Surrogate-model predictions

formula  method  remark  result
Sr(111) on C54-type TiSi<sub>2</sub>(010)  ML-predicted r2SCAN+rVV10  this method has passed no lab check, and failed one on pairs that react  work of separation (WoS) 1.84 J/m²
Gd<sub>2</sub>BiO<sub>2</sub>(103) [I4/mmm]/PtGe(001) [Pnma] junction  ML-predicted r2SCAN+rVV10  -  work of interfacial separation 1.15 J/m²
Pt<sub>2</sub>Si(112) [I4/mmm]/BaPdS<sub>2</sub>(110) [Cmcm] junction  ML-predicted r2SCAN+rVV10  this method failed a lab check: work of separation  work of interfacial separation 1.09 J/m²
ZrTe<sub>3</sub>(001) [P2<sub>1</sub>/m]/Nb(110) [Im-3m] junction  ML-predicted r2SCAN+rVV10  -  work of interfacial separation 1.84 J/m²
TaO<sub>2</sub>(101) [P4<sub>2</sub>/mnm]/Pd<sub>2</sub>Si(11-21) [P-62m] junction  ML-predicted r2SCAN+rVV10  -  work of interfacial separation 2.34 J/m²
ZrGe<sub>2</sub>(010) [Cmcm]/Li(100) [Im-3m] junction  ML-predicted r2SCAN+rVV10  -  work of interfacial separation 2.43 J/m²
NdCd(110) [Pm-3m]/ScPt<sub>3</sub>(100) [Pm-3m] junction  ML-predicted r2SCAN+rVV10  -  work of interfacial separation 3.69 J/m²
CoSn<sub>2</sub>(110) [I4/mcm]/Nb<sub>5</sub>Se<sub>4</sub>(110) [I4/m] junction  ML-predicted r2SCAN+rVV10  -  work of interfacial separation 1.05 J/m²
Ni<sub>3</sub>Sn<sub>4</sub>(100) [C2/m]/CaZn<sub>2</sub>P<sub>2</sub>(0001) [P-3m1] junction  ML-predicted r2SCAN+rVV10  this method failed a lab check: work of separation  work of interfacial separation 1.73 J/m²
F-43m TiPtGe(110) on Fd-3m Co3O4(110)  ML-predicted r2SCAN+rVV10  -  work of interfacial separation 3.55 J/m²
HfGe<sub>2</sub>(010) [Cmcm]/NbB<sub>2</sub>(11-20) [P6/mmm] junction  ML-predicted r2SCAN+rVV10  -  work of interfacial separation 3.21 J/m²
Cu(100) [Fm-3m]/AuSn<sub>4</sub>(010) [Ccce] junction  ML-predicted r2SCAN+rVV10  -  work of interfacial separation 2 J/m²
Ru<sub>2</sub>Si(010) [Pnma]/GeS(001) [Pnma] junction  ML-predicted r2SCAN+rVV10  this method failed a lab check: work of separation  work of interfacial separation 1.81 J/m²
CuInS<sub>2</sub>(110) [I-42d]/AlInP<sub>2</sub>(112) [P-4m2] [zincblende (110)] junction  ML-predicted r2SCAN+rVV10  -  work of interfacial separation 1.62 J/m²
ZrRu(100) [Pm-3m]/HfSi<sub>2</sub>(001) [Cmcm] junction  ML-predicted r2SCAN+rVV10  -  work of interfacial separation 4.55 J/m²
P4/mbm YB4(001) on P42/mnm ZnF2(110)  ML-predicted r2SCAN+rVV10  this method failed a lab check: work of separation  work of interfacial separation 2.41 J/m²